Estimated by a model fitted to DFT

K on La's site next to O on La's site in hexagonal La2O3 in P-3m1 was studied in estimated HSE06 hybrid DFT (remark: shallow levels aren't counted), where its (3−/5−) charge transition level above the VBM equals 3.71 eV. Within surrogate HSE06 hybrid DFT, Fe on Zr's site next to W on Zr's site in monoclinic ZrO2 in P21/c (remark: shallow levels aren't counted) is found to have a (2+/+) charge transition level above the VBM of 0.89 eV.